ML-r²SCAN+rVV10 gives a neutral S vacancy in HgCdSnS4 [Imma] (S-rich) a formation energy of 1.43 eV.

ML-r²SCAN predicts that a neutral O vacancy in Eu2Ag2O5 [C2/m] (O-rich) has a formation energy of 1.05 eV.